Throughout this document, values are a machine-learned model's estimates of what the named functional would produce, not calculations or measurements. Some random noise has been added.

Within ML-HSE06, the binding energy (cost of moving the two defects far apart, all species neutral) for the nearest-neighbour configuration of the Li_i defect and substitutional Zr on the Be site in BeO comes to -0.3 eV.
In the case of one Cl atom in an interstitial position and Sc at an interstitial site in adjacent positions in the θ-Al2O3 lattice, the binding energy (energy released when two neutral defects form a neutral pair) from ML-HSE06 is 6.2 eV.
Note on the first-neighbour pair formed by Zr at an interstitial site and the Hf interstitial in MgO (Fm-3m): binding energy (neutral pair relative to its separate neutral parts, positive if bound) with ML-HSE06 is 3.78 eV.
We consider a complex of the Co_Ga substitutional defect and substitutional Bi on the Ga site at nearest-neighbour separation in zinc-blende GaSb, for which the ML-HSE06 pair dissociation energy (energy needed to split the neutral pair into isolated neutral defects) is about 0.6 eV.
Note on the first-neighbour pair formed by a substitutional P atom and a single Se atom replacing C in diamond: defect-pair binding energy (all species neutral, positive for attraction) with ML-HSE06 is 1.1 eV.
The ML-HSE06 functional places the pair binding energy for an extra H atom between lattice sites paired with one Li atom in an interstitial position at nearest-neighbour distance in α-quartz SiO2 (remark: all defects neutral) at 0.7 eV.
With exchange and correlation described by ML-HSE06, the complex binding energy (sum of the two neutral formation energies minus that of the neutral pair) for a single Sn vacancy directly beside a single H atom replacing O in SnO is 0.54 eV.
For bulk 2H-MoS2 containing a single Pd atom replacing Mo and one Zn atom in an interstitial position as nearest neighbours, the ML-HSE06 defect-pair binding energy (all species neutral, positive for attraction) is 1.7 eV.
ML-HSE06 predicts the pair binding energy for a defect pair in cuprite Cu2O with Sn on the Cu sublattice next to substitutional As on the Cu site (remark: all defects neutral) to be about 1.7 eV.
The neutral-pair binding energy obtained with ML-HSE06 for a defect pair in InP with the Si_P substitutional defect next to the Si-on-P substitution is 0.0 eV.
In this work, the binding energy (separated minus paired, all defects neutral) for the Ru-on-Si substitution next to Al on the Si sublattice in SiC (F-43m) at the ML-HSE06 level is about 0.4 eV.
For a system consisting of Y on the Mo sublattice as a nearest neighbour of a single Zn atom replacing Mo in monolayer MoS2, the ML-HSE06 neutral complex binding energy is about 1.0 eV.
